Estimated by a model fitted to DFT

When the complex formed by a magnesium substitutional on tin and a chlorine substitutional on oxygen in cassiterite (tin dioxide) is calculated with ML-DFT-HSE06 (remark: shallow levels aren't counted), the transition level below conduction band (+1/0) is 2.14 eV.

We ran surrogate DFT-r2SCAN on Y migration by the vacancy mechanism in SiC (space group P63mc) (4H, on Si's site, paired with a vacancy of Si, charge +1) and found that its migration barrier is 5.75 eV.

We ran surrogate DFT-HSE06 on Be on Ti's site next to Ge on Ti's site in rutile TiO2 (space group P42/mnm) and found that its binding energy (positive if they attract) (Be_Ti(-2) + Ge_Ti(0) → Be_Ti–Ge_Ti(-2)) is 0.02 eV.

We ran ML-estimated DFT-HSE06 on the complex formed by a fluorine interstitial defect and a carbon substitutional on oxygen in ferroelectric orthorhombic hafnium oxide (remark: shallow levels aren't counted) and found that its transition level above valence band (-1/-3) is 3.72 eV.